Surrogate-model predictions

ML-predicted r2SCAN+rVV10 gives I-42d ZnSiAs2(100) on I4/mmm K2MgH4(001) an interfacial work of separation of 0.45 J/m^2.
ML-predicted r2SCAN+rVV10 gives Re (0001) on La-terminated La2SiO5 (010) (X1 oxyorthosilicate type) (remark: this method failed a lab check: a work of adhesion's change between two substrates) an interfacial work of separation of 1.19 J/m^2.